The numbers that follow are not calculations or measurements: all are machine-learned estimates of what the specified method would give. Some random noise has been added.

The table lists the estimated HSE06 incremental binding energy (separate cluster and interstitial minus the combined complex, all neutral) for the defect in Si (Fd-3m) made by adding a single B interstitial to a vacancy decorated with four S on adjacent substitutional sites as about 1.3 eV.
According to estimated HSE06, the total complex binding energy (summed formation energies of the neutral constituents minus that of the neutral cluster) for the vacancy-dopant cluster ZnN3V in Si equals about 9.4 eV.
The estimated HSE06 value of the capture energy (drop in energy on adding one neutral interstitial to the neutral cluster) for the Hf interstitial added to a vacant site bordered by two Zn in substitutional positions in germanium is 2.15 eV.
Q: What is the estimated HSE06 attachment energy (one extra neutral interstitial joining a neutral cluster, positive if bound) for silicon containing the Ta_i defect attached to a monovacancy with two P substituted in its first shell? A: 2.4 eV.
What does estimated HSE06 give for the binding energy of the added interstitial of an interstitial Ag atom bound to a dopant-vacancy complex of composition SeV in germanium (remark: all defects neutral)? 3.22 eV.
Estimated HSE06 neutral binding energy (referenced to the two isolated neutral defects, positive if pairing is favoured) for a single N atom replacing Ge next to substitutional Be on the Ge site in Ge (Fd-3m): about 1.76 eV.
The estimated HSE06 data give the binding energy for a single Fe atom replacing Ge and As on the Ge sublattice on neighbouring sites in germanium (remark: all defects neutral) as about 1.6 eV.
For the nearest-neighbour configuration of Pd on the Si sublattice and a substitutional Al atom in silicon (remark: all defects neutral), the defect-pair binding energy expected from estimated HSE06 is 0.72 eV.
The entry for a vacancy with four Al on neighbouring lattice sites in germanium after capturing interstitial Cu records the estimated HSE06 trapping energy (energy released when the neutral cluster binds one more neutral interstitial) as 2.1 eV.
With exchange and correlation described by estimated HSE06, the pair binding strength (energy by which the neutral pair lies below its separate neutral constituents) for the nearest-neighbour configuration of a single C atom replacing Ge and Ba on a host lattice site in Ge (Fd-3m) is 1.2 eV.
With the estimated HSE06 functional, the neutral-pair binding energy for the Zr interstitial and Nb at an interstitial site in adjacent positions in the SiGe, ordered as zinc blende (the real alloy is random) lattice works out to 0.9 eV.
What does estimated HSE06 give for the pair binding strength (energy by which the neutral pair lies below its separate neutral constituents) of an extra Ta atom between lattice sites and Ti at a site normally held by Ge on neighbouring sites in germanium? 1.8 eV.
Estimated defect-pair binding energy (all species neutral, positive for attraction) for the nearest-neighbour configuration of the Ca-on-Ge substitution and the Co_i defect in SiGe, ordered as zinc blende (the real alloy is random) (estimated HSE06): 2.37 eV.
The estimated HSE06 result for the interstitial detachment energy (cost of moving the added interstitial far from the cluster, all species neutral) of the dopant-decorated vacancy BiV in Ge (Fd-3m) with an extra B atom between lattice sites attached is 4.5 eV.
For one Sb atom in place of a host Ge atom as a nearest neighbour of one Sb atom in place of a host Si atom in SiGe, ordered as zinc blende (the real alloy is random), the estimated HSE06 complex binding energy (sum of the two neutral formation energies minus that of the neutral pair) is 0.2 eV.
For the N4V cluster in silicon with the Ta interstitial attached, the interstitial binding energy (relative to the existing neutral cluster and a distant neutral interstitial, positive if bound) expected from estimated HSE06 is 0.8 eV.
